Surrogate-model predictions

According to ML-hybrid DFT (HSE06), the P-Ni pair (P_C–Niᵢ) in diamond (C) has a binding energy (P_C• + Niᵢ× -> (P_C-Niᵢ)•, positive if bound) of 0.06 eV. According to ML-hybrid DFT (HSE06), the In-Li pair (In_Al–Liᵢ) in α-Al₂O₃ (R-3c) has a binding energy (neutral defects, positive if bound) of 1.04 eV. According to ML-predicted hybrid DFT (HSE06), the complex formed by a F interstitial and a K atom occupying a Zn lattice site in monoclinic Ga1 In1 O4 Zn1 (P2/m) (modeled as an ordered alloy) has a binding energy (p-type limit, E_F = E_v, positive if bound) of 0.7 eV. At the estimated hybrid DFT (HSE06) level, the Be-Te pair (Be_Ga–Te_N) in wurtzite GaN (P6₃mc) (remark: shallow levels aren't counted) shows a double donor level (+2/+1) below E_c of 2.79 eV. According to estimated hybrid DFT (HSE06), a defect pair of a substitutional Se dopant and the vanadium interstitial in diamond cubic Si has a binding energy (neutral defects, positive if bound) of 1.23 eV. According to ML-predicted hybrid DFT (HSE06), the Re-W pair (Re_Zr–W_Hf) in ordered Hf₀.₅Zr₀.₅O₂ (Pc) (chemically ordered alloy) (remark: shallow levels aren't counted) has a transition level (-3/-4) below E_c of 0.35 eV. At the ML-hybrid DFT (HSE06) level, the Sr-N pair (Sr_Si–Nᵢ) in 4H-CSi (P6₃mc) (remark: shallow levels aren't counted) shows a double acceptor level (-1/-2) above E_v of 2.57 eV. At the ML-estimated DFT (r2SCAN) level, Gaᵢ diffusion in O₂Si (P3₂21) (α-quartz, net charge 0) shows a migration barrier of 0.47 eV.